Approximate values from a learned model for known or invented materials (not calculations).

[ML-r²SCAN+rVV10 with HSE06 band edges] Fm-3m NiO(100) on I-4 Cu2ZnSnS4(001), fit 2: valence band offset of NiO with respect to Cu2ZnSnS4 = -1.14 eV
[ML-r²SCAN+rVV10 with HSE06 band edges] antifluorite Li2O(111)/orthorhombic P(010) heterojunction: valence band offset of Li2O with respect to P = -1.07 eV
[ML-r²SCAN+rVV10 with HSE06 band edges] orthorhombic CoAsS(100)/SiSn(11-20) [R3m] heterojunction: valence band offset of CoAsS with respect to SiSn = -1.03 eV
[ML-r²SCAN+rVV10 with HSE06 band edges] P-3m1 MgO2H2(0001) on P63/mmc WSe2(0001): valence band offset of MgO2H2 with respect to WSe2 = -0.76 eV
[ML-r²SCAN+rVV10 with HSE06 band edges] trigonal BaMg2Sb2(0001)/trigonal SnS2(0001) heterojunction: valence band offset of BaMg2Sb2 with respect to SnS2 = 2.06 eV
[ML-r²SCAN+rVV10 with HSE06 band edges] cubic SiGe(110)/TiO2(110) [P4_2/mnm] heterojunction, lattice match 2: valence band offset of SiGe with respect to TiO2 = 2.79 eV
[ML-r²SCAN+rVV10 with HSE06 band edges] monoclinic InGa3N4(010) [wurtzite (11-20)]/tetragonal TeO2(110) heterojunction: valence band offset of InGa3N4 with respect to TeO2 = 0.89 eV
[ML-r²SCAN+rVV10 with HSE06 band edges] cubic BaF2(111)/trigonal AlPO4(0001) heterojunction, lattice match 2: valence band offset of BaF2 with respect to AlPO4 = -0.76 eV
[ML-r²SCAN+rVV10 with HSE06 band edges] perovskite YScO3(001)/TiSi2-type RuAl2(001) heterojunction: valence band offset of YScO3 with respect to RuAl2 = -3.86 eV
[ML-r²SCAN+rVV10 with HSE06 band edges] cubic SrCl2(110)/monoclinic La2Si2O7(011) heterojunction: valence band offset of SrCl2 with respect to La2Si2O7 = -0.53 eV
[ML-r²SCAN+rVV10 with HSE06 band edges] rhombohedral Bi2Se3(0001)/hexagonal GaS(0001) heterojunction, lattice match 2: valence band offset of Bi2Se3 with respect to GaS = 0.26 eV
[ML-r²SCAN+rVV10 with HSE06 band edges] chalcopyrite AgGaTe2(103)/cubic InP(100) heterojunction: valence band offset of AgGaTe2 with respect to InP = 0.57 eV
[ML-r²SCAN+rVV10 with HSE06 band edges] monoclinic HfO2(11-1)/orthorhombic RuGa2(010) heterojunction: valence band offset of HfO2 with respect to RuGa2 = -3.91 eV
[ML-r²SCAN+rVV10 with HSE06 band edges] rock-salt NiO(100)/cubic IrP3(100) heterojunction: valence band offset of NiO with respect to IrP3 = -1.69 eV
[ML-r²SCAN+rVV10 with HSE06 band edges] pyroxene-type BiGaO3(001)/stannite Cu2CdSnTe4(001) heterojunction: valence band offset of BiGaO3 with respect to Cu2CdSnTe4 = -2.41 eV
[ML-r²SCAN+rVV10 with HSE06 band edges] orthorhombic SrBi2Ta2O9(100)/hexagonal WSe2(0001) heterojunction: valence band offset of SrBi2Ta2O9 with respect to WSe2 = -2.92 eV
[ML-r²SCAN+rVV10 with HSE06 band edges] rhombohedral Tl2O(0001)/cubic GaAs(100) heterojunction: valence band offset of Tl2O with respect to GaAs = -0.82 eV
[ML-r²SCAN+rVV10 with HSE06 band edges] C2/c Ta2O5(111) on Pm-3m BaZrO3(100): valence band offset of Ta2O5 with respect to BaZrO3 = -0.56 eV
[ML-r²SCAN+rVV10 with HSE06 band edges] antifluorite K2Te(111)/hexagonal MoS2(0001) heterojunction: valence band offset of K2Te with respect to MoS2 = 0.84 eV
[ML-r²SCAN+rVV10 with HSE06 band edges] hexagonal BaNiO3(10-10)/tetragonal MgF2(100) heterojunction, lattice match 2: valence band offset of BaNiO3 with respect to MgF2 = 4.92 eV
[ML-r²SCAN+rVV10 with HSE06 band edges] orthorhombic CaTiO3(100)/cubic PbS(111) heterojunction: valence band offset of CaTiO3 with respect to PbS = -3.49 eV
[ML-r²SCAN+rVV10 with HSE06 band edges] orthorhombic BaMgF4(010)/orthorhombic YAlO3(100) heterojunction, lattice match 2: valence band offset of BaMgF4 with respect to YAlO3 = -2.80 eV
[ML-r²SCAN+rVV10 with HSE06 band edges] cubic Cu3NbS4(110)/hexagonal MgTe(11-20) heterojunction: valence band offset of Cu3NbS4 with respect to MgTe = -0.08 eV
[ML-r²SCAN+rVV10 with HSE06 band edges] cubic Li2S(110)/cubic Si(111) heterojunction, lattice match 2: valence band offset of Li2S with respect to Si = -2.74 eV
[ML-r²SCAN+rVV10 with HSE06 band edges] I41/amd NbBO4(110) on C2/m Ga2O3(100): valence band offset of NbBO4 with respect to Ga2O3 = -1.06 eV
[ML-r²SCAN+rVV10 with HSE06 band edges] monoclinic HfSe3(001)/hexagonal BAs(0001) heterojunction: valence band offset of HfSe3 with respect to BAs = -0.35 eV
[ML-r²SCAN+rVV10 with HSE06 band edges] cubic Rb2Se(111)/hexagonal GaN(0001)A heterojunction: valence band offset of Rb2Se with respect to GaN = 0.16 eV
[ML-r²SCAN+rVV10 with HSE06 band edges] monoclinic BiO2(100)/cubic Si(100) heterojunction, lattice match 4: valence band offset of BiO2 with respect to Si = -1.33 eV
[ML-r²SCAN+rVV10 with HSE06 band edges] orthorhombic GeS(001)/tetragonal AgGaS2(101) heterojunction: valence band offset of GeS with respect to AgGaS2 = 0.72 eV
[ML-r²SCAN+rVV10 with HSE06 band edges] tetragonal AgLaOS(001)/tetragonal InGaSb2(001) [zincblende (100)] heterojunction: valence band offset of AgLaOS with respect to InGaSb2 = -1.10 eV
[ML-r²SCAN+rVV10 with HSE06 band edges] cubic RbI(100)/monoclinic TaON(100) heterojunction: valence band offset of RbI with respect to TaON = 0.62 eV
[ML-r²SCAN+rVV10 with HSE06 band edges] rhombohedral SrZrN2(10-14)/rhombohedral RbNdO2(10-14) heterojunction (remark: 4f levels left out): valence band offset of SrZrN2 with respect to RbNdO2 = 2.22 eV